Surrogate-model predictions

According to ML-estimated HSE06, the Oᵢ–Oᵢ center in 2H-tungsten diselenide has an E_bind for Fermi energy at the conduction band edge (isolated defects minus complex) of 0.06 eV.

At the estimated HSE06 level, S on Si's site next to W on Si's site in diamond cubic Si [Fd-3m] shows an E_bind for Fermi energy at mid-gap (isolated defects minus complex) of 1.51 eV.

According to ML-predicted HSE06, F on N's site next to La on Ga's site in wurtzite GaN [P63mc] has an E_bind for F_N⁰ + La_Ga⁰ ⇌ (F_N-La_Ga)⁰ (isolated defects minus complex) of 1.1 eV.

At the ML-HSE06 level, Mg on Sn's site next to interstitial Be in rutile SnO2 [P42/mnm] shows an E_bind for neutral defects (isolated defects minus complex) of 6.22 eV.

According to ML-predicted HSE06, the Ba_Hf–Beᵢ center in monoclinic hafnium oxide [#14] has an E_bind for Ba_Hf²⁻ + Beᵢ⁰ ⇌ (Ba_Hf-Beᵢ)²⁻ (isolated defects minus complex) of 0.5 eV.

According to ML-estimated HSE06, the Na_Zn–Niᵢ center in zinc oxide (ZnO) has an E_bind for Na_Zn⁻ + Niᵢ⁺ ⇌ (Na_Zn-Niᵢ)⁰ (isolated defects minus complex) of 0.88 eV.

According to estimated HSE06, a complex of a strontium atom occupying an indium lattice site and a vanadium interstitial defect in cubic indium oxide has an E_bind for Sr_In⁻ + vanadiumᵢ²⁺ ⇌ (Sr_In-vanadiumᵢ)⁺ (isolated defects minus complex) of 1.06 eV.

At the estimated HSE06 level, the B_Al–Niᵢ center in theta-alumina shows an E_bind for Fermi energy at mid-gap (isolated defects minus complex) of 0.7 eV.

According to estimated HSE06, the Sb_Si–V_C center in 4H-silicon carbide has an E_bind for Sb_Si⁺ + V_C⁻ ⇌ (Sb_Si-V_C)⁰ (isolated defects minus complex) of 2.55 eV.

At the ML-estimated HSE06 level, Al on Hf's site next to interstitial Cr in HfZrO4 [Pc] (an ordered alloy) shows an E_bind for Al_Hf⁺ + Crᵢ⁴⁺ ⇌ (Al_Hf-Crᵢ)⁵⁺ (isolated defects minus complex) of 2.24 eV.

At the estimated HSE06 level, the Cᵢ–Kᵢ center in monoclinic gallium oxide shows an E_bind for Cᵢ⁰ + Kᵢ⁺ ⇌ (Cᵢ-Kᵢ)⁺ (isolated defects minus complex) of 0.4 eV.

At the ML-predicted HSE06 level, Be on Ga's site next to Fe on Ga's site in CuAu-I ordered InGaAs2 [P-4m2] (an ordered alloy) shows an E_bind for neutral defects (isolated defects minus complex) of 0.14 eV.